Surrogate-model predictions

Task: estimate the ML-predicted HSE result for vacancy-mediated P diffusion on the O sublattice in orthorhombic HfO2 (Pca21) (polar orthorhombic, singly negative).
Answer: migration barrier 3.01 eV

Q: What does surrogate HSE give for vacancy-mediated Ga diffusion on the O sublattice in cubic Al5Y3O12 (Ia-3d) (garnet, singly positive)?
A: The migration barrier is 2.52 eV.

Task: estimate the ML-predicted r²SCAN result for Pt hopping between interstitial positions in cubic C (Fd-3m) (diamond-cubic, singly positive).
Answer: migration barrier 3.42 eV

Q: What does estimated HSE give for F hopping between interstitial positions in cubic Sc2O3 (Ia-3) (bixbyite, singly positive)?
A: The migration barrier is 2.77 eV.

Task: estimate the surrogate r²SCAN result for N hopping between interstitial positions in cubic CaF2 (Fm-3m) (fluorite-type, triply negative).
Answer: migration barrier 1.52 eV

Q: What does ML-estimated r²SCAN give for vacancy-mediated Mo diffusion on the Ge sublattice in Ge (singly positive)?
A: The migration barrier is 1.37 eV.

Q: What does estimated HSE give for vacancy-mediated Ta diffusion on the La sublattice in trigonal La2O3 (P-3m1) (hexagonal, doubly negative)?
A: The migration barrier is 2.02 eV.

Task: estimate the ML-estimated r²SCAN result for vanadium hopping between interstitial positions in tetragonal GeO2 (P42/mnm) (rutile, singly positive).
Answer: migration barrier 1.14 eV

Task: estimate the surrogate r²SCAN result for vacancy-mediated Na diffusion on the C sublattice in hexagonal SiC (P63mc) (4H, singly positive).
Answer: migration barrier 4.58 eV

Task: estimate the ML-HSE result for Ge migration by the interstitial mechanism in Cu2O (Pn-3m) (cuprite, charge +4).
Answer: migration barrier 0.93 eV

Task: estimate the ML-r²SCAN result for Ge hopping between interstitial positions in hexagonal BN (P63/mmc) (hexagonal, singly positive).
Answer: migration barrier 0.26 eV

Q: What does ML-predicted r²SCAN give for Li migration by the vacancy mechanism in GaN (P63mc) (wurtzite, on Ga's site, paired with a vacancy of Ga, charge -5)?
A: The migration barrier is 1.92 eV.

Q: What does ML-predicted r²SCAN give for S migration by the interstitial mechanism in Si3N4 (P63/m) (β-phase, charge +2)?
A: The migration barrier is 0.59 eV.

Task: estimate the ML-r²SCAN result for Ru hopping between interstitial positions in orthorhombic Si2N2O (Cmc21) (orthorhombic, doubly positive).
Answer: migration barrier 0.92 eV

Q: What does surrogate HSE give for vacancy-mediated Zn diffusion on the Y sublattice in cubic Y2O3 (Ia-3) (bixbyite, triply negative)?
A: The migration barrier is 2.4 eV.

Task: estimate the surrogate r²SCAN result for Mn migration by the interstitial mechanism in TiO2 (P42/mnm) (rutile, charge +2).
Answer: migration barrier 0.85 eV

Task: estimate the estimated HSE result for N migration by the interstitial mechanism in ZrSiO4 (I41/amd) (zircon-type, charge +1).
Answer: migration barrier 2.08 eV

Task: estimate the ML-predicted r²SCAN result for P hopping between interstitial positions in rhombohedral Al2O3 (R-3c) (corundum, singly positive).
Answer: migration barrier 1.89 eV

Q: What does surrogate r²SCAN give for Cr hopping between interstitial positions in rhombohedral AlLaO3 (R-3c) (rhombohedral, net charge 0)?
A: The migration barrier is 1.46 eV.

Task: estimate the surrogate r²SCAN result for C migration by the interstitial mechanism in InP (F-43m) (zinc-blende, charge +4).
Answer: migration barrier 1.71 eV

Task: estimate the estimated r²SCAN result for W hopping between interstitial positions in cubic In2O3 (Ia-3) (bixbyite, doubly positive).
Answer: migration barrier 1.7 eV

Task: estimate the ML-predicted r²SCAN result for vacancy-mediated Pd diffusion on the Nb sublattice in Nb.
Answer: migration barrier 1.36 eV

Q: What does ML-estimated r²SCAN give for Zr hopping between interstitial positions in rhombohedral TaLiO3 (R3c) (rhombohedral, net charge +4)?
A: The migration barrier is 3.48 eV.

Q: What does ML-estimated r²SCAN give for Ge migration by the interstitial mechanism in AlN (P63mc) (wurtzite, charge +2)?
A: The migration barrier is 1.06 eV.